Machine-learning estimates, not calculations

| Formula | Method | Remark | Result |
|---|---|---|---|
| delafossite PtCoO2 (01-12) on a ζ-Fe2N-type W2C (101) substrate | ML-r2SCAN+rVV10 | - | interface separation energy 3.27 J/m² |
| Re (0001) coating on HfO2 (100) (polar orthorhombic hafnia type) | ML-r2SCAN+rVV10 | this method failed a lab check: a work of adhesion's change between two substrates | work of interfacial separation per unit area 1.67 J/m² |
| ζ-Fe2N-type V2C (010) on a rhombohedral CaCO3 (0001) substrate | ML-r2SCAN+rVV10 | this method failed a lab check: work of separation | interface separation energy 1.38 J/m² |
| fcc Cu (110) on a tetragonal Ir3Si (001) substrate | ML-r2SCAN+rVV10 | - | interface separation energy 4.23 J/m² |
| rhombohedral Ba2NF (0001) on a hexagonal CdS (0001)A substrate | ML-r2SCAN+rVV10 | - | interface separation energy 0.92 J/m² |
| In (101) coating on Si3N4 (0001) (β-silicon nitride type) | ML-r2SCAN+rVV10 | this method failed its lab check | work of interfacial separation per unit area 0.93 J/m² |
| RuAl(110) on Ta-ended TaN(10−12) (tungsten carbide structure) | ML-r2SCAN+rVV10 | this method has passed no lab check, and failed one on pairs that react | work of interfacial separation per unit area 4.17 J/m² |
| monoclinic MoO2 (010) on a cubic ScPd3 (100) substrate | ML-r2SCAN+rVV10 | - | interface separation energy 2.47 J/m² |